ML estimates for known or invented materials

With ML-r²SCAN, we obtain for CaZn3(CO3)4 [#155] a (e_31,f²/ε)_max of 8.55 GPa.
With ML-r²SCAN, we obtain for Zn4Ga2Ag2Se5S3 [P21] a (e_31,f²/ε)_max of 0.32 GPa.
With ML-r²SCAN, we obtain for NaDy2GeBO7 [#82] a (e_31,f²/ε)_max of 9.89 GPa.
With ML-r2SCAN+rVV10 and r2SCAN, we obtain for Al2Te2S [Imm2] a (e_31,f²/ε)_max of 0.74 GPa.
With ML-r2SCAN and HSE06, we obtain for SrLaZnRuO6 [#5] a (e_31,f²/ε)_max of 1.17 GPa.
With ML-r²SCAN, we obtain for Na5Tm4Si4O16F [#82] a (e_31,f²/ε)_max of 1.00 GPa.
Calculations on Nd3BeCrS7 [P1] with ML-r²SCAN yield a (e_31,f²/ε)_max of 2.07 GPa.
With ML-r2SCAN+rVV10 and r2SCAN, we obtain for Ag2SnTe2Se [#36] a (e_31,f²/ε)_max of 0.26 GPa.
With ML-r2SCAN+rVV10 and r2SCAN, we obtain for Ga2Te3 [#9] a (e_31,f²/ε)_max of 0.13 GPa.
Calculations on Ba2MgZrS5 [Cmc21] with ML-r2SCAN+rVV10 and r2SCAN yield a (e_31,f²/ε)_max of 0.74 GPa.
With ML-r2SCAN+rVV10 and r2SCAN, we obtain for Y2Li2Te3Se [#8] a (e_31,f²/ε)_max of 0.57 GPa.
With ML-r2SCAN+rVV10 and r2SCAN, we obtain for Ag2SiTe2Se [#36] a (e_31,f²/ε)_max of 0.33 GPa.
Calculations on V2Te2O9 [#9] with ML-r²SCAN yield a (e_31,f²/ε)_max of 3.70 GPa.
Calculations on Mg2AlTaSb4 [Pmn21] with ML-r²SCAN yield a (e_31,f²/ε)_max of 0.34 GPa.
Calculations on CdCu2SiS4 [I-42m] with ML-r²SCAN yield a (e_31,f²/ε)_max of 1.30 GPa.